Estimates from a network trained on simulations for possibly hypothetical materials.

We ran ML-r2SCAN meta-GGA on AuRh4CuGa2 (space group P4/mmm) and found that its E is 184 GPa.